Output of a DFT surrogate for materials that may not exist:

When TeS7Cl2 in Pnma, orthorhombic is calculated with ML-HSE06, the estimated band gap Eg is 3.02 eV.

We ran ML-HSE06 on a learned potential's paths on Cd vacancy migration in CdS in P63mc, hexagonal (ion charge: 2, path: the easiest) and found that its barrier height for migration is 0.87 eV.

When CaPt(PO4)2 in P-3, trigonal is calculated with ML-r2SCAN, the hole effective mass mh* is 3.6 m_0.

When amorphous scandium aluminum hafnium oxide (Sc0.6Al0.31Hf0.09O1.545) is calculated with ML-r2SCAN+rVV10 (remark: a learned potential made the glass), the energy of formation ΔEf is -3.61 eV atom⁻¹.

We ran ML-r2SCAN+rVV10 on Zr(0001) on TaN-ended TaN(0001) (ε-TaN structure) (remark: this method failed a lab check) and found that its ideal work of separation (W_sep) is 5.07 J m⁻².

When Fm-3m RbF(100) on R-3 CaSnO3(0001) is calculated with ML-r2SCAN+rVV10 with HSE06 band edges, the valence band discontinuity ΔEv (positive if higher in the film) is -1.87 eV.

We ran ML-r2SCAN+rVV10 on Bi2Pt(SPt2)S in Cmme and found that its enthalpy of formation is -0.31 eV atom⁻¹.

When BaMn3S4 in Cmc21, orthorhombic is calculated with ML-r2SCAN, the estimated band gap Eg is 1.92 eV.

We ran ML-r2SCAN+rVV10 on Cu3Au (111)/monolayer PtTe2 and found that its unrelaxed work of adhesion is 1.16 J m⁻².

We ran ML-r2SCAN on the crystalline Ir3Ni/HfO2 interface (remark: a learned potential made the glass; this method failed a lab check) and found that its Φm,eff is 4.95 eV.

When the MgTiO3 (10−14)/Al (111) interface is calculated with ML-r2SCAN+rVV10 with HSE06 band edges, the ΦBn is 0.75 eV.

When the In0.625Ga0.375As0.375P0.625/InP interface, strained to GaAs (110) is calculated with ML-HSE06 with spin–orbit coupling (remark: this method failed a lab check), the conduction band discontinuity ΔEc (positive if higher in the second layer) is -0.02 eV.

We ran ML-r2SCAN on ZrTl2Si3Sn9O18 in Cmcm, orthorhombic and found that its r2SCAN-BTE orientationally averaged lattice thermal conductivity at 300 K in the isotopically pure limit is 0.94 W m-1 K-1.

We ran ML-r2SCAN on amorphous tin silicon gallium zirconium oxide (Sn0.41Si0.27Ga0.18Zr0.14O1.91) (remark: a learned potential made the glass) and found that its static relative permittivity εr is 11.4.

When K0.5Na0.5SbO3/NaSbO3 on NdScO3(001) is calculated with an ML model of a dielectric-dependent hybrid with spin–orbit coupling (remark: this method failed a lab check), the conduction band discontinuity ΔEc (positive if higher in the second layer) is 0.64 eV.

When BaSrFeIO3 in P6322, hexagonal (at 300 K) is calculated with ML-r2SCAN+U, the lattice thermal conductivity without isotope scattering is 1.88 W m-1 K-1.

We ran ML-r2SCAN+rVV10 on Ba3Th2Te8Se15 in P-6m2, hexagonal and found that its Drude plasma frequency is 2.75 eV.

We ran ML-r2SCAN on a (010) slab of Ge8Te21MoPb4 in P-1, triclinic and found that its ionisation energy is 4.78 eV.

When Sr2VS3Br2 in Pnma, orthorhombic is calculated with ML-HSE06, the estimated band gap Eg is 2.29 eV.

We ran ML-r2SCAN+rVV10 with HSE06 band edges on Pb (110)/monolayer SnSe (remark: this method failed a lab check) and found that its ΦBn is 0.60 eV.

We ran ML-r2SCAN on MoNi3 on β-Ga2O3(001) and found that its interfacial energy per unit area (γ_int) is 2.09 J m⁻².

When NiIn5Nb6O24 in P-1, triclinic is calculated with ML-r2SCAN, the estimated band gap Eg is 0.72 eV.

We ran ML-r2SCAN+rVV10 with HSE06 band edges on VS2/monolayer MoSi2N4 (remark: this method failed a lab check) and found that its ΦBn is 1.86 eV.

When monolayer ZrS2 on PtTe is calculated with ML-r2SCAN+rVV10, the unrelaxed work of adhesion is 0.29 J m⁻².

When Sr2Mg2Sb2O in P63/mmc, hexagonal is calculated with ML-r2SCAN+rVV10, the electron band mass is 0.33 m_0.

When amorphous N68Si32 oxide is calculated with ML-r2SCAN (remark: a learned potential made the glass), the static relative permittivity εr is 5.95.

We ran ML-RPBE on a (111) slab of Fe6NiGaN in F-43m, cubic and found that its RPBE adsorption energy of CO is -1.65 eV.

We ran ML-HSE06 on K2SnO2 in P-1, triclinic and found that its estimated band gap Eg is 2.39 eV.

We ran ML-r2SCAN with HSE06 band edges on the ScCu2Ga/4H-SiC (0001) metal-semiconductor junction (remark: this method failed a lab check) and found that its ΦBn is 1.30 eV.

We ran ML-r2SCAN+rVV10 with HSE06 band edges on the Pm-3m RuAl (100)/Fd-3m Ge (100) contact (remark: this method failed a lab check) and found that its ΦBn is 0.52 eV.

We ran ML-r2SCAN+U on LuCu6Ta7O22 in P-1, triclinic and found that its hole effective mass mh* is 9.2 m_0.

We ran ML-r2SCAN+rVV10 on Ho2Te3 in Fddd and found that its shear modulus of elasticity is 24.5 GPa.